Estimated by a model fitted to DFT

## corundum (alumina), Fe replacing Al complexed with Fe replacing Al
ML-DFT-HSE06 results
E_bind for Fe_{Al}′ + Fe_{Al}′ -> (Fe_{Al}-Fe_{Al})′′ (positive = bound): -0.13 eV

## wurtzite gallium nitride, interstitial Co complexed with Sb replacing Ga
ML-estimated DFT-HSE06 results
E_bind for p-type limit, EF = Ev (positive = bound): -2.02 eV

## monoclinic hafnium oxide, missing Hf atom complexed with Mn replacing Hf
ML-DFT-HSE06 results
E_bind for Mn_{Hf}′ + v_{Hf}′ -> (Mn_{Hf}-v_{Hf})′′ (positive = bound): 0.77 eV

## 4H-silicon carbide, interstitial O complexed with Ca replacing Si
ML-estimated DFT-HSE06 results
remark: shallow levels aren't counted
ε(+/0) − Ev: 0.36 eV